Estimated by a model fitted to DFT

## alpha-GaN, nearest-neighbour pair of a vacancy left by a missing N atom and interstitial Ga
ML-predicted HSE06 results
remark: shallow levels aren't counted
ε(+2/+1) − E_V: 2.4 eV

## zinc-blende SiGe, complex of nitrogen at a silicon site and a vacant silicon site, an ordered alloy
estimated HSE06 results
remark: shallow levels aren't counted
ε(+1/0) − E_V: 0.08 eV

## β-Ga2O3, nearest-neighbour pair of a single Ti atom replacing Ga and Ti on the Ga sublattice
estimated HSE06 results
remark: shallow levels aren't counted
energy of the +2/+1 transition above the valence band top: 3.11 eV

## cubic BN, As on B's site next to interstitial H
ML-predicted HSE06 results
remark: shallow levels aren't counted
0/-1 level, VBM-referenced: 4.75 eV

## 4H-SiC, Sb on the Si sublattice adjacent to Mg occupying one Si site
surrogate HSE06 results
remark: shallow levels aren't counted
ε(+1/0) − E_V: 0.33 eV

## monoclinic HfO2 (P21/c), F at an interstitial site immediately neighbouring Be substituting for Hf
surrogate HSE06 results
remark: shallow levels aren't counted
-1/-3 thermodynamic level (from VBM): 2.35 eV

## wurtzite AlN, C on Al's site next to C on N's site
surrogate HSE06 results
remark: shallow levels aren't counted
position of the 0/-2 level above the VBM: 4.6 eV

## C (Fd-3m), Ti_C-N_i pair
ML-estimated HSE06 results
remark: shallow levels aren't counted
transition level above valence band (0/-1): 3.04 eV

## HfZrO4 (Pc), nearest-neighbour configuration of one Ti atom in place of a host Hf atom and Mn at an interstitial site, an ordered alloy
surrogate HSE06 results
remark: shallow levels aren't counted
(0/-1) level measured from the valence band maximum: 3.91 eV

## diamond cubic Si, V_Si defect immediately neighbouring the Ti_Si substitutional defect
ML-HSE06 results
remark: shallow levels aren't counted
location of ε(0/-1) above the valence band edge: 0.52 eV

## zinc-blende GaP, substitutional zinc on the gallium sublattice beside a Ba_Ga substitution
estimated HSE06 results
remark: shallow levels aren't counted
thermodynamic charge transition level (-1/-2) from the valence band: 0.99 eV

## α-Al2O3, H at an interstitial site adjacent to one C atom in an interstitial position
ML-predicted HSE06 results
remark: shallow levels aren't counted
+1/0 level, VBM-referenced: 4.29 eV

## wurtzite ZnO, complex of substitutional nitrogen on the oxygen sublattice and an extra, interstitial manganese atom
ML-predicted HSE06 results
remark: shallow levels aren't counted
+3/+2 level, VBM-referenced: 0.68 eV

## bixbyite Sc2O3, complex of lutetium replacing a scandium atom and a hydrogen interstitial
estimated HSE06 results
remark: shallow levels aren't counted
ε(+1/-1) referenced to the valence band edge: 3.75 eV

## β-Si3N4 (P63/m), Zn-on-Si substitution adjacent to Sn occupying one Si site
ML-predicted HSE06 results
remark: shallow levels aren't counted
(-2/-4) level measured from the valence band maximum: 4.99 eV

## baddeleyite (ZrO2), substitutional Ba on the Zr site as a nearest neighbour of a single Zn atom replacing Zr
estimated HSE06 results
remark: shallow levels aren't counted
transition level for 0/-2 relative to the VBM: 1.23 eV